Estimated by a model fitted to DFT

film of K(110) on polar orthorhombic hafnia-structured HfO₂(100); ML-predicted r2SCAN+rVV10 (remark: this method failed a lab check: a work of adhesion's change between two substrates); W_sep: 0.8 J/m2
P63/mmc Ti3Al(0001) on P-3m1 Tm2O2S(0001); ML-predicted r2SCAN+rVV10 (remark: this method failed a lab check: work of separation); W_sep: 2.4 J/m2
cubic YbHg(110)/rhombohedral AlF₃(011̄2) junction; ML-predicted r2SCAN+rVV10 (remark: this method failed a lab check: work of separation); W_sep: 1.2 J/m2
tetragonal Hf₅Te₄(110)/tetragonal TaO₂(100) junction; ML-predicted r2SCAN+rVV10; W_sep: 0.9 J/m2
R-3m Sb(0001) on P312 SrGeTeO6(11-22); ML-predicted r2SCAN+rVV10 (remark: this method failed a lab check: work of separation); W_sep: 0.8 J/m2
P63/mmc Mg(10-10) on Fm-3m PbF2(111); ML-predicted r2SCAN+rVV10 (remark: this method failed a lab check: work of separation); W_sep: 0.8 J/m2
cubic RhSi(100)/cubic NbC(100) junction; ML-predicted r2SCAN+rVV10; W_sep: 2.8 J/m2
orthorhombic V₂C(010)/cubic PtIn₂(111) junction; ML-predicted r2SCAN+rVV10; W_sep: 2.5 J/m2
cubic ThN(100)/rhombohedral Ni₃Se₂(101̄1) junction; ML-predicted r2SCAN+rVV10; W_sep: 2 J/m2
film of Nb(110) on Y₂Si₂O₇(110); ML-predicted r2SCAN+rVV10 (remark: this method failed a lab check: a work of adhesion's change between two substrates); W_sep: 1.6 J/m2
orthorhombic GeAsSe(001)/orthorhombic NdBO₃(101) junction; ML-predicted r2SCAN+rVV10; W_sep: 0.4 J/m2
Pnnm Pd2B(101) on F-43m ZnS(100); ML-predicted r2SCAN+rVV10 (remark: this method failed a lab check: work of separation); W_sep: 1.5 J/m2
orthorhombic Cu₃Ge(001)/tetragonal MgSiAs₂(110) junction; ML-predicted r2SCAN+rVV10 (remark: this method failed a lab check: work of separation); W_sep: 1.4 J/m2
hexagonal Be(101̄0)/trigonal CaMg₂Bi₂(0001) junction; ML-predicted r2SCAN+rVV10 (remark: this method failed a lab check: work of separation); W_sep: 1.2 J/m2
Pm-3m BaSnO3(110) on Cmce KO(110); ML-predicted r2SCAN+rVV10; W_sep: 0.8 J/m2
hexagonal Cd(0001)/trigonal AgScSe₂(0001) junction; ML-predicted r2SCAN+rVV10 (remark: this method failed a lab check: work of separation); W_sep: 1.2 J/m2
tetragonal Nb₅Se₄(110)/orthorhombic TaB(010) junction; ML-predicted r2SCAN+rVV10; W_sep: 3.1 J/m2
Pnma TiSi(110) on Fm-3m Al(111); ML-predicted r2SCAN+rVV10; W_sep: 2.3 J/m2
P3221 SiO2(10-10) on Fd-3m C(110); ML-predicted r2SCAN+rVV10; W_sep: 2.1 J/m2
rhombohedral Ba₂BiSbO₆(0001)/tetragonal CuAlS₂(101) junction; ML-predicted r2SCAN+rVV10; W_sep: 0.6 J/m2
cubic Al(100)/orthorhombic Zr₃AlN(010) junction; ML-predicted r2SCAN+rVV10; W_sep: 3.5 J/m2
Fm-3m SnF3(111) on R-3 CaSnF6(01-12); ML-predicted r2SCAN+rVV10; W_sep: 0.3 J/m2
cubic CoGa(110)/cubic TaIr₃(100) junction; ML-predicted r2SCAN+rVV10; W_sep: 4.8 J/m2
hexagonal Ru(101̄1)/tetragonal Hf₃Si₂(110) junction; ML-predicted r2SCAN+rVV10; W_sep: 6 J/m2
orthorhombic Cu₃Al(021)/orthorhombic InOF(100) junction; ML-predicted r2SCAN+rVV10 (remark: this method failed a lab check: work of separation); W_sep: 2.2 J/m2
tetragonal Sr₂Nb₅O₉(001)/cubic LiF(100) junction; ML-predicted r2SCAN+rVV10 (remark: this method failed a lab check: work of separation); W_sep: 1 J/m2
cubic TbMg(110)/orthorhombic SnS(100) junction; ML-predicted r2SCAN+rVV10 (remark: this method failed a lab check: work of separation); W_sep: 1.6 J/m2
orthorhombic OsP₂(101)/orthorhombic BaTiO₃(010) junction; ML-predicted r2SCAN+rVV10; W_sep: 1.2 J/m2
tetragonal YSi₂(001)/tetragonal V₈N(110) junction; ML-predicted r2SCAN+rVV10; W_sep: 3.7 J/m2
Pnma Ni2Ge(001) on Fm-3m MnS(100); ML-predicted r2SCAN+rVV10 (remark: this method failed a lab check: work of separation); W_sep: 2 J/m2
P63/mmc Nd(0001) on Fd-3m YNi2(110); ML-predicted r2SCAN+rVV10; W_sep: 2.8 J/m2
orthorhombic Zn₂SnO₄(010) [spinel (110)]/tetragonal FeGa₃(101) junction; ML-predicted r2SCAN+rVV10; W_sep: 2.9 J/m2